Predictions of a model fitted to DFT

Compound, Space group, Case, Method, Remark, Result
Rb2Co2O3(120), "Pnma, No. 62", -, ML-r2SCAN+U, -, ionization potential 2.53 eV
F-43m ZnTe(110) on Pn-3m SiC2N4(110), -, -, ML-r2SCAN+rVV10 with HSE06 band edges, -, valence offset (film less substrate) 1.91 eV
Rb2NaMoF6, "Fm-3m, No. 225", -, ML-r2SCAN+U, -, shear modulus 24.4 GPa
Fd-3m ZrW2(111) on I-42d CdSiAs2(101), -, -, ML-r2SCAN+rVV10, this method failed a lab check, work of separation 3.30 J/m²
BaLa2F8, "P4/mmm, No. 123", "point defect V_F, at the allowed chemical potentials that minimize its formation energy", ML-r2SCAN with HSE06 band edges, further charges may be stable, formation energy with Fermi level in mid gap -2.18 eV
Y4GeO8, Pnma, "Au on O's site, in the growth that favours it most", ML-r2SCAN with HSE06 band edges, further charges may be stable, formation energy with Fermi level in mid gap 3.26 eV
gold, -, dilute Al impurity, ML-r²SCAN, -, heat of solution from its element -0.82 eV
cobalt monoantimonide(20-23), "P63/mmc, No. 194", -, ML-r²SCAN, -, adsorption energy of O by r2SCAN 0.51 eV
TaNb2Te3, "P3m1, No. 156", -, ML-r2SCAN+rVV10, -, formation energy -0.35 eV per atom
InBi7Se7S5, "Pm, No. 6", temp. 300 K, ML-r²SCAN, -, isotopically pure lattice thermal conductivity 0.95 W/(m K)
RbWSbO6, P4122, "(110) surface, from the bulk band edges", ML-r²SCAN, -, ionization potential 6.73 eV
dimolybdenum carbide (101) with a nickel(111) overlayer, -, -, ML-r2SCAN+rVV10, this method failed a lab check, work of separation 4.09 J/m²